{"formula": "LaSnS4 (lanthanum tin sulfide)", "sg": "I-4, No. 82", "case": "(100) facet", "xc": "ML-r²SCAN", "ionization potential [eV]": 5.9}
{"formula": "CdIn4Al2As4Te4 (112) surface", "sg": "I-4m2, No. 119", "xc": "ML-r²SCAN+rVV10", "ionization potential [eV]": 5.4}
{"formula": "Ca2MgS3 (calcium magnesium sulfide)", "sg": "P-3m1, No. 164", "case": "(0001) facet", "xc": "ML-r²SCAN+rVV10", "ionization potential [eV]": 5.6}
{"formula": "Mg15Te4Se11 (001) surface", "sg": "P2_1, No. 4", "xc": "ML-r²SCAN", "ionization potential [eV]": 6.1}
{"formula": "Ca3Ce2ThN6 (calcium cerium thorium nitride)", "sg": "C2/m, No. 12", "case": "(11-8) facet", "xc": "ML-r²SCAN", "ionization potential [eV]": 3.3}
{"formula": "TlF2", "sg": "I4/mmm", "case": "(101) surface", "xc": "ML-r²SCAN", "ionization potential [eV]": 7.2}
{"formula": "HoIBr2", "sg": "C2/m", "case": "(001) surface", "xc": "ML-r²SCAN+rVV10", "remark": "4f levels left out", "ionization potential [eV]": 7.2}
{"formula": "Ba2Sc2RuF14 (barium scandium ruthenium fluoride)", "sg": "P-1, No. 2", "case": "(2-21) facet", "xc": "ML-r²SCAN", "ionization potential [eV]": 6.5}